Task: estimate the ML-r²SCAN+rVV10 with HSE06 band edges result for a film of V(110) on AlF₃(01−12).
Answer: n-type Schottky barrier 3.09 eV

Q: What does ML-r²SCAN+rVV10 give for CsSiTe3 (Cc)?
A: The shear modulus of elasticity is 6.3 GPa.